Estimates for ideal, clean interfaces

ML-estimated r²SCAN+rVV10 predicts that a TiRu(100) [Pm3̄m]/Ca₃PN(100) [Pm3̄m] stack (remark: this method failed a lab check: work of separation) has a work of separation of 2.16 J/m².
ML-estimated r²SCAN+rVV10 predicts that Pnma Cr3C(011) on P63/mmc Ti2AlN(0001) has a work of separation of 5.45 J/m².
ML-estimated r²SCAN+rVV10 gives a NbP(101) [I4₁md]/SrF₂(110) [Fm3̄m] stack (remark: this method failed a lab check: work of separation) a work of separation of 0.56 J/m².
ML-estimated r²SCAN+rVV10 predicts that a ScSi(001) [Cmcm]/Ag₃Sn(100) [Pmmn] stack has a work of separation of 1.78 J/m².